Formula  Space group  Theory  Remark  Result
NiWSi  P2, monoclinic  ML-GGA-PBEsol  -  bulk modulus 265 GPa
CuAuAg3Pb  Cmcm  ML-r²SCAN  -  bulk modulus 91 GPa
ScAgS2  R-3m, rhombohedral  ML-r²SCAN+rVV10  -  hole effective mass 0.6 m0
AlThF7  P212121  ML-r²SCAN  without LO-TO splitting  ω_max(Γ) 685 cm-1